Approximate values from a learned model for known or invented materials (not calculations)

ML-r2SCAN+rVV10 run on Ga1 Pd3 S10 Sc2(10-11) in R32 finished: half the trace of the surface stress tensor (tensile positive) = 0.3 N/m